Estimated by a model fitted to DFT

Compound & Method & Remark & Result \\
\hline
BaAl$_{2}$O$_{4}$(0001) on top of SrMnO$_{3}$(111) & surrogate r2SCAN+rVV10 & - & ideal work of separation (W$_{sep}$) 2.06 J m⁻² \\
Sb(0001) on top of MoSi$_{2}$(110) & surrogate r2SCAN+rVV10 & - & ideal work of separation (W$_{sep}$) 1.64 J m⁻² \\
R-3m Bi4Se3(0001) on Im-3m Nb(110) & surrogate r2SCAN+rVV10 & - & ideal work of separation (W$_{sep}$) 2.92 J m⁻² \\
Pb(111) on HfO2(001) (baddeleyite structure) & surrogate r2SCAN+rVV10 & this method failed a lab check: a work of adhesion's change between two substrates & separation work 0.53 J m⁻² \\
TiRu(100) on top of CoSn(10$\bar{1}$0) & surrogate r2SCAN+rVV10 & - & ideal work of separation (W$_{sep}$) 3.82 J m⁻² \\
Fd-3m LaPt2(100) on Pm-3m NbRh3(100) & surrogate r2SCAN+rVV10 & - & ideal work of separation (W$_{sep}$) 4.1 J m⁻² \\
C2/m MgV2O6(001) on R-3 CaSnO3(0001) & surrogate r2SCAN+rVV10 & - & ideal work of separation (W$_{sep}$) 0.5 J m⁻² \\
YPtSb(110) on top of Cu$_{2}$HgGeS$_{4}$(110) & surrogate r2SCAN+rVV10 & - & ideal work of separation (W$_{sep}$) 1.48 J m⁻² \\
MoP(10$\bar{1}$1) on top of BaAu$_{2}$P$_{4}$(011) & surrogate r2SCAN+rVV10 & this method failed a lab check: work of separation & ideal work of separation (W$_{sep}$) 1.76 J m⁻² \\
P213 ZrOS(110) on Pm-3m KTaO3(110) & surrogate r2SCAN+rVV10 & - & ideal work of separation (W$_{sep}$) 1.36 J m⁻² \\
Pt(110) on top of PbTe(111) & surrogate r2SCAN+rVV10 & this method failed a lab check: work of separation & ideal work of separation (W$_{sep}$) 2.24 J m⁻² \\
CuAu$_{3}$(111) on top of RbO(011) & surrogate r2SCAN+rVV10 & this method failed a lab check: work of separation & ideal work of separation (W$_{sep}$) 0.6 J m⁻² \\